# Surrogate-model predictions for materials that may not exist (not simulated directly)

Crystal  Space group  Method  Result
orthorhombic intermetallic Tb₆Hf₄Sn₅Ir₁₀  #67  ML-r2SCAN meta-GGA  Drude plasma energy ħΩ_p 2.12 eV
monoclinic TaVCo₃SiN₇  #8  ML-r2SCAN meta-GGA  Drude plasma energy ħΩ_p 1.26 eV
BaCa3Al12Sn4  I4/mmm  ML-r²SCAN, from the Fermi surface  mean free-carrier plasma frequency ωpl 4.19 eV
Ba3Ti2Zn4  C2/m  ML-r2SCAN meta-GGA  Drude plasma energy ħΩ_p 1.80 eV
hexagonal intermetallic Zr₃Ni₂IrZn₃  #189  ML-r2SCAN meta-GGA  Drude plasma energy ħΩ_p 3.44 eV
orthorhombic ordered Hf₀.₅Zr₀.₅Co  #38  ML-r2SCAN meta-GGA  Drude plasma energy ħΩ_p 2.92 eV
Y3Pt2AuIn3  P-62m  ML-r2SCAN meta-GGA  Drude plasma energy ħΩ_p 3.79 eV
tetragonal intermetallic Mg₂CuAl  #123  ML-r2SCAN meta-GGA  Drude plasma energy ħΩ_p 8.09 eV
VIrAl2  Fm-3m  ML-r2SCAN meta-GGA  Drude plasma energy ħΩ_p 4.29 eV
cubic ordered CuTe₀.₅S₀.₅  #216  ML-r²SCAN, from the Fermi surface  mean free-carrier plasma frequency ωpl 5.41 eV
rhombohedral intermetallic Ba₂PdZn₆Ga  #166  ML-r2SCAN meta-GGA  Drude plasma energy ħΩ_p 2.97 eV
monoclinic intermetallic Sr₃Ca₂Ag₄  #12  ML-r2SCAN meta-GGA  Drude plasma energy ħΩ_p 3.34 eV